None of the values below was calculated or measured; each is a machine-learned estimate of what the named method would yield. Some random noise has been added.

The predicted overall binding energy for a single SbMgV defect in Si (Fd-3m) (remark: all defects neutral), using surrogate HSE06, is 4.2 eV.
In this work, the interfacial work of separation for C-ended WC(0001) (tungsten carbide structure) covered first with 1/4 ML of O and then with Pd(001) (remark: not checked against measurements) at the surrogate r2SCAN level is 3.2 J/m².
Surrogate HSE06 puts the binding energy (drop in energy from two distant neutral defects to one neutral pair) for a complex of substitutional Li and substitutional Ta on the Ge site at nearest-neighbour separation in Ge at about 2.60 eV.
Going by surrogate r2SCAN, the interface segregation energy (lowest-energy interface site minus semiconductor bulk site) for Bi occupying one Ge site at the plane of contact between FeGe (FeSi type) and Ge(001) (remark: an idealized interface) should be about -1.50 eV.
The entry for the complex formed when an extra Zr atom between lattice sites joins a vacancy with two P on neighbouring lattice sites in Ge records the surrogate HSE06 capture energy (drop in energy on adding one neutral interstitial to the neutral cluster) as 3.29 eV.
Note on an interface holding Cl at a dose of 1.2e15 cm^-2 between Cu(111) and ZrC(001) (rock salt structure) (remark: not checked against measurements): work of adhesion (energy per area to part the interface into relaxed surfaces, leaving the impurity where the energy is lower) with surrogate r2SCAN is 1.52 J/m2.
Here the relaxed film-substrate work of separation for a layer of Rh(111) on a substrate of rutile-type TiO2(110) with 6.5e14 B atoms per square centimetre sandwiched between them (remark: this method failed a lab check: a work of adhesion's change between two substrates) is given by surrogate r2SCAN+rVV10 as 2.1 J/m².
Within surrogate r2SCAN, the interfacial work of separation (both surfaces relaxed, impurity retained by the one that binds it more strongly) for Rh(111) bonded to delafossite-type PtCoO2(01-12) with F at 0.17 monolayer coverage in between (remark: not checked against measurements) comes to about 1.9 J/m².
In the surrogate r2SCAN description of the Ir(111)/PtCoO2(01-12) (delafossite structure) junction incorporating 8.7 atoms/nm² of H (remark: not checked against measurements), the relaxed work of separation (impurity left on the energetically preferred surface) is 1.0 J/m2.
For Fe(110) on MnP-type NiGe(011) with 1/4 ML of B between them (remark: not checked against measurements), we find the surrogate r2SCAN relaxed work of separation (impurity left on the energetically preferred surface) to be 2.9 J/m².
In the surrogate r2SCAN description of the Mg-on-Si substitution at the interface that Si(110) forms with CaSi (CrB type) (remark: an idealized interface), the segregation energy (final minus initial energy as the dopant leaves the semiconductor interior for the best interface site) is -2.2 eV.
Going by surrogate HSE06, the pairwise binding energy for substitutional Ba on the W site directly beside a single Nb atom replacing W in WS2 (P63/mmc) (remark: all defects neutral) should be about 0.6 eV.
At the surrogate HSE06 level, the pair binding energy for wurtzite ZnO with Ag at a site normally held by Zn sitting right next to H on the O sublattice (remark: all defects neutral) is 1.6 eV.
The entry for Sn(100) on TaN(10-11) (ε-TaN structure) with 9.9 atoms of O per square nanometre between them (remark: this method has passed no lab check, and failed one on pairs that react) records the surrogate r2SCAN+rVV10 work of separation after relaxation as about 0.5 J/m².
The surrogate r2SCAN bulk-to-interface segregation energy for the Al_Ge substitutional defect at the YIr2/Ge(110) interface (remark: an idealized interface) is about -0.7 eV.
